{"formula": "Ni3Mg2Ir4", "sg": "C2/m", "xc": "ML-r2SCAN", "CIELAB lightness L*": 85}
{"formula": "Nd4ZnS3", "sg": "Cmc21", "xc": "ML-r2SCAN", "CIELAB lightness L*": 72}